Surrogate-model predictions

compound	symmetry	system	method	result
alpha-tin monoxide	P4/nmm	S_O–Sn_O	estimated HSE	E_bind for Fermi level in the middle of the gap (positive = bound) 0.6 eV
sphalerite-type cadmium telluride	-	As_Te–I_Te	surrogate HSE	E_bind for neutral defects (positive = bound) 1.72 eV
zinc blende gallium phosphide	-	Cu_Ga–W_Ga	ML-HSE	E_bind for Cu_Ga^{-2} + W_Ga^{0} → (Cu_Ga-W_Ga)^{-2} (positive = bound) 0.18 eV
h-boron nitride	-	Ga_B–Ta_B	ML-HSE	E_bind for Fermi level in the middle of the gap (positive = bound) 0.47 eV
alpha-quartz silica	P3_221	Al_Si–Sc_Si	surrogate HSE	E_bind for Al_Si^{-1} + Sc_Si^{-1} → (Al_Si-Sc_Si)^{-2} (positive = bound) -1.26 eV
zinc-blende SiGe	F-43m	Sc on Ge's site next to Sr on Ge's site, an ordered alloy	ML-HSE	E_bind for neutral defects (positive = bound) 0.75 eV
monoclinic hafnia	-	Fe_Hf–v_O	ML-predicted HSE	E_bind for Fe_Hf^{-2} + v_O^{+2} → (Fe_Hf-v_O)^{0} (positive = bound) 1.95 eV
c-silicon	-	Co_i–Cr_i	surrogate HSE	E_bind for Fermi level at the valence band maximum (positive = bound) -0.09 eV
4H-silicon carbide	-	S_C–Sb_Si	ML-HSE	E_bind for Fermi level in the middle of the gap (positive = bound) -1.43 eV
bixbyite In2O3	Ia-3	P on In's site next to S on O's site	ML-estimated HSE	E_bind for Fermi level at the host's own trapped hole's level (positive = bound) -1.6 eV
beta-Ga2O3	C2/m	Hf on Ga's site next to interstitial Cl	ML-estimated HSE	E_bind for neutral defects (positive = bound) 1.45 eV
α-beryllium oxide	-	Te_O–Na_i	ML-HSE	E_bind for Fermi level at the conduction band minimum (positive = bound) 0.66 eV